A fitted model's guesses:

Within ML-DFT-HSE06, Ta2Ti2O9 in Cmmm is found to have a predicted band gap of 3.2 eV.
In2Cs8O7 in P2_1/c was studied in ML-DFT-HSE06, where its predicted band gap equals 3.2 eV.
InMgAgSe3 in C222_1 was studied in ML-DFT-HSE06, where its predicted band gap equals 1.7 eV.
Ag2Rh in Fmm2 was studied in ML-DFT-HSE06, where its predicted band gap equals 0.0 eV.